ML-DFT (r2SCAN) predicts that Ca(SH)Br [P63mc] has a hole effective mass of 2.09 mₑ.